Predictions of a model fitted to DFT for real and hypothetical materials (not simulated directly):

When barium tin oxide (Ba9SnO10) (P21, No. 4) is calculated with ML-r2SCAN (remark: without LO-TO splitting), the top zone-centre optical mode is 493 1/cm.
We ran ML-r2SCAN on GdOF (R-3m, No. 166) (remark: without LO-TO splitting) and found that its top zone-centre optical mode is 479 1/cm.
We ran ML-r2SCAN on strontium magnesium tin oxide (SrMgSn2O6) (P42/nmc, No. 137) (remark: without LO-TO splitting) and found that its top zone-centre optical mode is 754 1/cm.
We ran ML-r2SCAN on BaNdGaO4 (P212121) (remark: without LO-TO splitting) and found that its top zone-centre optical mode is 708 1/cm.
When yttrium scandium oxide (YScO3) (Imma, No. 74) is calculated with ML-r2SCAN (remark: without LO-TO splitting), the top zone-centre optical mode is 700 1/cm.
We ran ML-r2SCAN on Cs2InPW2O11 (P1, No. 1) (remark: without LO-TO splitting) and found that its top zone-centre optical mode is 1073 1/cm.
We ran ML-r2SCAN+rVV10 on silver gold rhodium sulfide (Ag2AuRhS4) (Pbam, No. 55) (remark: without LO-TO splitting) and found that its top zone-centre optical mode is 393 1/cm.
We ran ML-r2SCAN+rVV10 on Cs4La3NpB2MoS12 (P-1) (remark: without LO-TO splitting) and found that its top zone-centre optical mode is 896 1/cm.